{"compound": "VNi₂–GaN(0001) interface", "method": "ML-r2SCAN with HSE06 band edges", "remark": "this method failed a lab check", "electron barrier [eV]": 0.80}
{"compound": "CaNiSn2", "space_group": "Cmcm", "system": "(131) surface", "method": "ML-RPBE", "adsorption energy of O by RPBE [eV]": -0.45}
{"compound": "YBiTe₃", "space_group": "Pnma, orthorhombic", "system": "Te-on-Bi antisite (Te_Bi)", "method": "ML-r2SCAN+rVV10 with HSE06 band edges", "remark": "further charges may be stable", "transition level above valence band (+1/0) [eV]": 0.63}
{"compound": "EuYAgSe₃", "space_group": "Cmcm, orthorhombic", "system": "Lu incorporated on the Eu sublattice (Lu_Eu)", "method": "ML-HSE06", "remark": "further charges may be stable", "transition level above valence band (+1/0) [eV]": 1.51}
{"compound": "TaGa₃As₃Ru₃", "space_group": "Pnma, orthorhombic", "method": "ML-r²SCAN", "shear modulus [GPa]": 89}
{"compound": "C₁₇H₁₆ClCuN₃O₂", "space_group": "P2₁, monoclinic", "method": "ML-r2SCAN+rVV10", "bulk modulus [GPa]": 14.0}
{"compound": "Cd2HgF6", "space_group": "P-31m", "method": "ML-r²SCAN", "mean lattice thermal conductivity with one isotope of each element at 300 K by the Boltzmann equation in r2SCAN [W/(m K)]": 2.10}
{"compound": "amorphous As41Ge14Se37Te8", "method": "ML-r2SCAN+D3", "remark": "a learned potential made the glass", "formation energy [eV/atom]": -0.01}
{"compound": "pyrochlore cadmium pyrotantalate (110)", "method": "ML-r2SCAN+rVV10", "surface energy [J/m2]": 1.72}
{"compound": "amorphous Te₅₇As₃₆Sn₇", "method": "ML-r2SCAN+rVV10", "remark": "a learned potential made the glass", "density [g/cm³]": 5.52}
{"compound": "NaF(100) on top of LaVO₄(011)", "method": "ML-r2SCAN+rVV10", "remark": "this method failed a lab check", "work of separation [J/m²]": 0.45}
{"compound": "LaS–β-Ga₂O₃(001) interface", "method": "ML-r2SCAN with HSE06 band edges", "remark": "this method failed a lab check", "electron barrier [eV]": -0.02}